Estimates for ideal, clean interfaces

- NdZn(110) grown on YRh₂(110): surrogate r2SCAN+rVV10 work of separation (WoS) 3.33 J/m^2
- LiPd(101̄0) grown on Mo₂B(211): surrogate r2SCAN+rVV10 work of separation (WoS) 3.69 J/m^2
- Na(111) grown on FeCo(110): surrogate r2SCAN+rVV10 work of separation (WoS) 1.55 J/m^2
- CaO₂H₂(0001) grown on Y₃TaO₇(110): surrogate r2SCAN+rVV10 work of separation (WoS) 0.91 J/m^2